Surrogate-model predictions

estimated r2SCAN+rVV10 gives Fm-3m Au(111) on Fdd2 Y3Ge5(010) an interface separation energy of 2.1 J/m². estimated r2SCAN+rVV10 gives Pm-3m YPd3(100) on Im-3m Cs(100) an interface separation energy of 1.4 J/m². estimated r2SCAN+rVV10 predicts that a film of cubic YAg(110) on monoclinic SrBi2O4(100) (remark: this method failed a lab check: work of separation) has an interface separation energy of 1.1 J/m². estimated r2SCAN+rVV10 predicts that a film of cubic gallium nitride (110) on orthorhombic thallium iodide (010) has an interface separation energy of 0.6 J/m². estimated r2SCAN+rVV10 gives I4/m Nb5Se4(100) on Immm Ti3B4(001) an interface separation energy of 1.7 J/m². estimated r2SCAN+rVV10 gives a film of tetragonal Mo5Ge3(100) on silica(001) [P41212] (remark: this method failed a lab check: work of separation) an interface separation energy of 2 J/m². estimated r2SCAN+rVV10 predicts that Pm-3m FeRh(100) on I4/mmm Bi2O2Te(103) (remark: this method failed a lab check: work of separation) has an interface separation energy of 2.2 J/m². estimated r2SCAN+rVV10 predicts that a film of cubic holmium monotelluride (100) on cubic lead sulfide (100) (remark: this method failed a lab check: work of separation) has an interface separation energy of 1 J/m². estimated r2SCAN+rVV10 predicts that Cmcm Nb2B3(010) on P-3m1 Ta2C(01-11) has an interface separation energy of 4.7 J/m². estimated r2SCAN+rVV10 gives P-3m1 MgI2(0001) on Fm-3m TbN(100) an interface separation energy of 0.3 J/m². estimated r2SCAN+rVV10 gives a film of cubic HoHg(100) on rhombohedral LaCuO3(11-20) an interface separation energy of 5.9 J/m². estimated r2SCAN+rVV10 predicts that the silicon nitride (0001) (β-silicon nitride structure)/lithium(110) interface (remark: this method failed its lab check) has a work of interfacial separation per unit area of 2.3 J/m². estimated r2SCAN+rVV10 gives a film of cubic MgAu(110) on cubic silicon(111) (remark: this method failed a lab check: work of separation) an interface separation energy of 2.3 J/m². estimated r2SCAN+rVV10 predicts that a film of orthorhombic FeAl3Si2(100) on hexagonal hafnium(10-10) has an interface separation energy of 3.7 J/m². estimated r2SCAN+rVV10 gives a film of cubic scandium antimonide (100) on cubic copper niobium selenide (100) (remark: this method failed a lab check: work of separation) an interface separation energy of 1 J/m². estimated r2SCAN+rVV10 gives a film of orthorhombic titanium monosilicide (210) on orthorhombic lanthanum borate (101) (remark: this method failed a lab check: work of separation) an interface separation energy of 1.1 J/m². estimated r2SCAN+rVV10 gives a film of hexagonal hafnium diboride (0001) on tetragonal Nb4N5(100) an interface separation energy of 4.3 J/m². estimated r2SCAN+rVV10 predicts that a film of orthorhombic molybdenum diphosphide (010) on hexagonal zinc oxide (11-20) (remark: this method failed a lab check: work of separation) has an interface separation energy of 1.2 J/m². estimated r2SCAN+rVV10 gives a film of orthorhombic bismuth sulfide (100) on cubic rubidium chloride (110) an interface separation energy of 0.2 J/m². estimated r2SCAN+rVV10 predicts that a film of cubic TbZn(110) on orthorhombic Ge2ON2(110) (remark: this method failed a lab check: work of separation) has an interface separation energy of 3 J/m². estimated r2SCAN+rVV10 predicts that a film of trigonal silver subfluoride (01-11) on tetragonal trinickel phosphide (101) has an interface separation energy of 1.9 J/m². estimated r2SCAN+rVV10 predicts that a film of hexagonal pentatitanium trisilicide (10-10) on orthorhombic Fe3Al2Si4(010) has an interface separation energy of 3.7 J/m². estimated r2SCAN+rVV10 gives a film of tetragonal Zr5Te4(100) on rhombohedral Bi2GeTe4(0001) (remark: this method failed a lab check: work of separation) an interface separation energy of 0.4 J/m². estimated r2SCAN+rVV10 predicts that In(101) on MgGa2O4(001) (spinel structure) (remark: this method failed a lab check: a work of adhesion's change between two substrates) has a work of interfacial separation per unit area of 0.5 J/m². estimated r2SCAN+rVV10 gives a film of cubic sodium fluoride (100) on orthorhombic silver sulfate (011) an interface separation energy of 0.5 J/m². estimated r2SCAN+rVV10 predicts that a film of cubic Co2MnSi(110) on cubic PtSn2(111) has an interface separation energy of 2.1 J/m². estimated r2SCAN+rVV10 gives a film of rhombohedral KDyS2(0001) on cubic indium phosphide (111)B an interface separation energy of 0.6 J/m². estimated r2SCAN+rVV10 predicts that a film of cubic LaMg(111) on cubic praseodymium hexaboride (111) has an interface separation energy of 2.3 J/m². estimated r2SCAN+rVV10 gives a film of monoclinic Pt3Si(10-1) on orthorhombic bismuth niobate (010) (remark: this method failed a lab check: work of separation) an interface separation energy of 1.2 J/m². estimated r2SCAN+rVV10 gives a film of trigonal BaMg2As2(10-11) on cubic lead selenide (100) an interface separation energy of 0.8 J/m². estimated r2SCAN+rVV10 predicts that Im-3m Na(100) on F-43m AlAs(110) (remark: this method failed a lab check: work of separation) has an interface separation energy of 0.7 J/m². estimated r2SCAN+rVV10 predicts that the dimolybdenum carbide (111) (ζ-Fe2N structure)/cobalt(0001) interface (remark: this method has passed no lab check, and failed one on pairs that react) has a work of interfacial separation per unit area of 3.6 J/m².